Estimated by a model fitted to DFT

{"formula": "Au(001) on a MoO2(100) substrate", "xc": "ML-r²SCAN+rVV10", "remark": "this method has passed no lab check, and failed one on pairs that react", "work of separation [J/m²]": 1.15}